Surrogate-model predictions for real and hypothetical materials (not simulated directly)

Task: estimate the ML-r2SCAN result for Y2ZrO5 in Cmcm.
Answer: high-frequency dielectric constant ε_∞ 3.7